Machine-learning estimates, not calculations

- P6/mmm TaB2(10-11) on P2/c InNbO4(110): surrogate r²SCAN+rVV10 (remark: this method failed a lab check: work of separation) interface separation energy 1.45 J m⁻²
- P6222 CrSi2(10-10) on I41/amd HfSiO4(101): surrogate r²SCAN+rVV10 interface separation energy 1.77 J m⁻²
- Sb2Te3(0001) (R-3m) grown on Mg2Si(111) (Fm-3m): surrogate r²SCAN+rVV10 interface separation energy 0.7 J m⁻²
- NdMg2(111) (Fd-3m) grown on Hf2N2S(0001) (P-3m1): surrogate r²SCAN+rVV10 (remark: this method failed a lab check: work of separation) interface separation energy 2 J m⁻²
- P21/c LaTaO4(100) on Pnma LaRhO3(001): surrogate r²SCAN+rVV10 interface separation energy 1.57 J m⁻²
- Cs2GeF6(111) (Fm-3m) grown on 4H SiC(0001)A: surrogate r²SCAN+rVV10 interface separation energy 0.75 J m⁻²
- In(101) (I4/mmm) grown on GeTe(111) (Fm-3m): surrogate r²SCAN+rVV10 (remark: this method failed a lab check: work of separation) interface separation energy 0.68 J m⁻²
- V(100) (Im-3m) grown on BAs(100) (F-43m): surrogate r²SCAN+rVV10 (remark: this method failed a lab check: work of separation) interface separation energy 3.8 J m⁻²
- CuSe2(010) (Pnnm) grown on Re(10-11) (P63/mmc): surrogate r²SCAN+rVV10 interface separation energy 3.28 J m⁻²
- HfIr3(111) (Pm-3m) grown on ScCl3(0001) (R-3): surrogate r²SCAN+rVV10 (remark: this method failed a lab check: work of separation) interface separation energy 0.45 J m⁻²
- Ca2SnO4(101) (Pbam) grown on CdTe(100) (F-43m): surrogate r²SCAN+rVV10 interface separation energy 0.68 J m⁻²
- NbP(001) (I41md) grown on VTc(100) (Pm-3m): surrogate r²SCAN+rVV10 interface separation energy 4.59 J m⁻²
- R-3c LaCuO3(10-14) on Ibam Ti6Ge5(010): surrogate r²SCAN+rVV10 interface separation energy 4.93 J m⁻²
- Fd-3m ZrMo2(100) on Fm-3m Th(100): surrogate r²SCAN+rVV10 interface separation energy 3.38 J m⁻²
- RhTe(10-11) (P63/mmc) grown on GeSe(100) (Pnma): surrogate r²SCAN+rVV10 (remark: this method failed a lab check: work of separation) interface separation energy 1.28 J m⁻²
- RuIn3(101) (P42/mnm) grown on AlAs(110) (F-43m): surrogate r²SCAN+rVV10 interface separation energy 1.42 J m⁻²